## Cd4SF6 (P42/nmc, tetragonal)
ML-r2SCAN results
mean longitudinal polar phonon: 38.0 meV

## AlGd3O6 (R-3, rhombohedral)
ML-r2SCAN results
mean longitudinal polar phonon: 72.4 meV

## Ag2BaS2 (I4/mmm, tetragonal)
ML-r2SCAN results
mean longitudinal polar phonon: 24.6 meV

## Cu2Sc3YTe2O5 (P21/m, monoclinic)
ML-r2SCAN results
mean longitudinal polar phonon: 45.0 meV

## Ga2In2Ge2TeSe (P-42m, tetragonal)
ML-r2SCAN results
mean longitudinal polar phonon: 23.4 meV

## Ba3Y2H2O5 (Imm2)
ML-r2SCAN results
mean longitudinal polar phonon: 58.2 meV

## RbIO3 (R3c)
ML-r2SCAN results
mean longitudinal polar phonon: 30.2 meV

## Lu5La3O12 (P1, triclinic)
ML-r2SCAN results
mean longitudinal polar phonon: 65.3 meV

## Ti2Ca2SrH14 (P21, monoclinic)
ML-r2SCAN results
mean longitudinal polar phonon: 74.2 meV

## SnHfSrS5 (P212121, orthorhombic)
ML-r2SCAN+rVV10 and r2SCAN results
mean longitudinal polar phonon: 28.8 meV

## InSiTe3 (R-3, rhombohedral)
ML-r2SCAN+rVV10 and r2SCAN results
mean longitudinal polar phonon: 16.7 meV

## TaSbO4 (Pna21)
ML-r2SCAN results
mean longitudinal polar phonon: 66.4 meV

## Mg3PN (Pnma, orthorhombic)
ML-r2SCAN results
mean longitudinal polar phonon: 48.3 meV

## NbTiYO6 (C2, monoclinic)
ML-r2SCAN results
mean longitudinal polar phonon: 78.0 meV

## Al5As2PS3 (Pmm2, orthorhombic)
ML-r2SCAN results
mean longitudinal polar phonon: 49.0 meV

## AlSiCAs (P3m1, trigonal)
ML-r2SCAN results
mean longitudinal polar phonon: 78.8 meV

## AlTmO3 (P21212, orthorhombic)
ML-r2SCAN results
mean longitudinal polar phonon: 76.3 meV

## NaInSe2 (R-3m)
ML-r2SCAN results
mean longitudinal polar phonon: 26.0 meV

## ordered Sn0.25Ge0.25Si0.5 (I-42d, tetragonal)
ML-r2SCAN results
mean longitudinal polar phonon: 27.8 meV

## Mg2SrSb2 (P-3m1, trigonal)
ML-r2SCAN+rVV10 and r2SCAN results
mean longitudinal polar phonon: 25.3 meV

## ordered Mg0.5Hg0.5S (Pna21, orthorhombic)
ML-r2SCAN results
mean longitudinal polar phonon: 28.5 meV

## CrPS (Pca21, orthorhombic)
ML-r2SCAN results
mean longitudinal polar phonon: 42.3 meV

## Cs2GeSe4 (C2/m)
ML-r2SCAN+rVV10 and r2SCAN results
mean longitudinal polar phonon: 12.9 meV

## Fr2GeS4 (C2/m)
ML-r2SCAN+rVV10 and r2SCAN results
mean longitudinal polar phonon: 16.2 meV